ScInTe₂ in R-3m | ML-DFT (r2SCAN) | lowest plasma frequency: 0.6 eV
ScMnSb2 in P4/nmm | ML-DFT (r2SCAN) | lowest plasma frequency: 1.4 eV
NdCoGa in Pnma | ML-DFT (r2SCAN) | lowest plasma frequency: 1.5 eV
Rh₂CoZn in I-4m2 | ML-DFT (r2SCAN) | lowest plasma frequency: 3.6 eV
SrCdGa3FeP5 in R3m | ML-r²SCAN+rVV10 | lowest plasma frequency: 0.4 eV
Au₂Co in Pnma | ML-DFT (r2SCAN) | lowest plasma frequency: 3.9 eV
Y₂Sc₃V₄CuPt₃ in C2/m | ML-DFT (r2SCAN) | lowest plasma frequency: 1.4 eV
Sr2MgAs in Amm2 | ML-r²SCAN+rVV10 | lowest plasma frequency: 0.8 eV
Sr₃Mg₄Al₂ in C2/m | ML-DFT (r2SCAN) | lowest plasma frequency: 2.3 eV
Y₃MnAl₈GePd in P4/mmm | ML-DFT (r2SCAN) | lowest plasma frequency: 2.0 eV
IrInSi in Amm2 | ML-DFT (r2SCAN) | lowest plasma frequency: 4.0 eV
Mg₃Zr₃Co₁₄Ni₄ in R-3m | ML-DFT (r2SCAN) | lowest plasma frequency: 3.0 eV
Ti₄AlSnC₂ in P-6m2 | ML-DFT (r2SCAN) | lowest plasma frequency: 2.2 eV
Ce3AuGa in Cmcm | ML-DFT (r2SCAN) | lowest plasma frequency: 1.7 eV
BaMg12Au6 in Ibam | ML-DFT (r2SCAN) | lowest plasma frequency: 3.9 eV
RaRuAsF in P4/nmm | ML-DFT (r2SCAN) | lowest plasma frequency: 0.3 eV
Ti₃PdPt₂Zn₂Al in Amm2 | ML-DFT (r2SCAN) | lowest plasma frequency: 1.4 eV
Ir₆Zn₅Ga in Cmmm | ML-DFT (r2SCAN) | lowest plasma frequency: 7.1 eV
TaWCN in P-6 | ML-DFT (r2SCAN) | lowest plasma frequency: 1.7 eV
Ca₂Ti₄As₃O₂ in I4/mmm | ML-DFT (r2SCAN) | lowest plasma frequency: 0.5 eV
Co₂CN in P-6m2 | ML-DFT (r2SCAN) | lowest plasma frequency: 3.1 eV
TiRh₃In₂ in P4/mmm | ML-DFT (r2SCAN) | lowest plasma frequency: 2.9 eV
BaNiCrSe₃ in Cmcm | ML-DFT (r2SCAN) | lowest plasma frequency: 0.8 eV
Ta3ZnPdPt15 in P4/mmm | ML-DFT (r2SCAN) | lowest plasma frequency: 1.9 eV